These calculated values have been blurred a little, so none is exact

compound  space group  case  functional  result
monoclinic HfO2  P21/c  Nb_Hf–Y_Hf complex  approximate DFT-HSE06  binding energy (positive if they attract) (Nb_Hf(+1) + Y_Hf(0) → Nb_Hf–Y_Hf(+1)) 0.07 eV
monoclinic ZrO2  P21/c  C on O's site next to Mg on Zr's site  approximate DFT-HSE06  binding energy (positive if they attract) (C_O(+2) + Mg_Zr(-2) → C_O–Mg_Zr(0)) 1.4 eV
gallium nitride GaN  -  B_Ga–S_N complex  approximate DFT-HSE06  binding energy (positive if they attract) (Fermi level at the conduction band's bottom) 0.56 eV
4H-SiC  -  Ge_Si–F_i complex  approximate DFT-HSE06  binding energy (positive if they attract) (Ge_Si(0) + F_i(-1) → Ge_Si–F_i(-1)) -0.39 eV